{"compound": "AgBa(BF4)F2", "space_group": "P1, No. 1", "method": "ML-hybrid DFT (HSE06)", "predicted band gap [eV]": 5.07}
{"compound": "CdInPS", "space_group": "R3m, No. 160", "system": "nitrogen substituting for sulfur (NS)", "method": "ML-hybrid DFT (HSE06)", "remark": "further charges may be stable", "transition level above valence band (0/-1) [eV]": 0.06}
{"compound": "BaLaZn4", "space_group": "I-4m2", "method": "ML-DFT (r2SCAN)", "bulk modulus [GPa]": 42.4}
{"compound": "cubic HfN(100) on TiSi2(010) [Fddd]", "method": "ML-r²SCAN+rVV10", "remark": "this method failed a lab check", "work of separation [J/m²]": 2.29}
{"compound": "a-Si0.47Sr0.35Ti0.18O1.65", "method": "ML-hybrid DFT (HSE06)", "remark": "a learned potential made the glass", "predicted gap with tail states [eV]": 4.67}
{"compound": "Y6CdSe5", "space_group": "C2/m, No. 12", "system": "(11-1) surface plane", "method": "ML-DFT (r2SCAN)", "work function [eV]": 2.77}
{"compound": "ZrFe2Ni", "space_group": "P4/mmm, No. 123", "method": "ML-DFT (r2SCAN)", "plasma frequency [eV]": 4.39}
{"compound": "β-Al0.75In0.25GaO3/β-Al0.75In0.5Ga0.75O3 interface, coherently strained to (010)-oriented β-Al0.75Ga1.25O3", "method": "an ML model of a dielectric-dependent hybrid with spin–orbit coupling", "remark": "this method failed a lab check", "electron barrier from the first layer into the second [eV]": -0.62}